Estimates for ideal, clean interfaces

compound  theory  remark  ideal work of separation [J/m^2]
SrHfO3(010) grown on LaSF(001)  ML-r2SCAN+rVV10  -  1.21
I4/m Ti5Te4(110) on Fd-3m C(100)  ML-r2SCAN+rVV10  this method failed a lab check: work of separation  1.89